Task: estimate the ML-r2SCAN+rVV10 result for a-GeSnSiHfOx (Ge:Sn:Si:Hf = 38:37:12:13) (remark: a learned potential made the glass).
Answer: formation energy -2.07 eV/atom

Task: estimate the ML-r²SCAN result for a-B₀.₆₆P₀.₁₇In₀.₁₇ (remark: a learned potential made the glass).
Answer: formation energy 0.08 eV/atom